Surrogate-model predictions

Compound, Symmetry, System, Theory, Remark, Result
"zircon, ZrSiO4", -, nearest-neighbor pair of antimony at a zirconium site and a N_O substitution, ML-HSE06, -, binding energy for N_O(0) + Sb_Zr(+1) → N_O–Sb_Zr(+1) 0.34 eV
monoclinic HfO2, -, nearest-neighbour pair of an interstitial O atom and the Y-on-Hf substitution, estimated HSE06, shallow levels aren't counted, -1/-3 ionization level above the VBM 2.69 eV
zinc-blende GaAs, F-43m, complex of substitutional Cu on the Ga sublattice and interstitial F, surrogate HSE06, -, binding energy for Cu_Ga(0) + F_i(-1) → Cu_Ga–F_i(-1) 0.53 eV
BN, F-43m, first-neighbour pair formed by Ca occupying one B site and C occupying one B site, surrogate HSE06, shallow levels aren't counted, position of the +1/0 level above the VBM 0.65 eV
diamond (C), -, "nearest-neighbor pair of an extra, interstitial hydrogen atom and interstitial copper", ML-predicted HSE06, -, binding energy of the pair in charge state +1 0.64 eV
monoclinic ZrO2, P21/c, Re at a Zr site beside a Hf_Zr substitution, ML-HSE06, -, E_B (neutral) 0 eV
4H-SiC, -, Bi on Si's site next to interstitial C, ML-estimated HSE06, -, equilibrium binding energy at the conduction band's bottom 0.34 eV
beta-Ga2O3, C2/m, C replacing an O atom beside As at an O site, ML-estimated HSE06, -, energy released by the reaction As_O(-1) + C_O(0) → As_O–C_O(-1) 1.56 eV
TaN, P-6m2, "Co migration by the vacancy mechanism, WC-type, on N's site, paired with a vacancy of N", ML-estimated r2SCAN, -, migration barrier 4.85 eV
theta-Al2O3, C2/m, nearest-neighbour configuration of the Ge_Al substitutional defect and C on the O sublattice, estimated HSE06, -, energy gain upon C_O(-1) + Ge_Al(+1) → C_O–Ge_Al(0) 1.89 eV
Y3Al5O12, Ia-3d, "Be in interstitial configuration carrying total charge +2, garnet", ML-r2SCAN, -, migration energy 0.91 eV
Cu2O, Pn-3m, extra Ni atom between lattice sites in the first coordination shell of Sc on the Cu sublattice, ML-HSE06, -, binding energy for Sc_Cu(0) + Ni_i(0) → Sc_Cu–Ni_i(0) 0.29 eV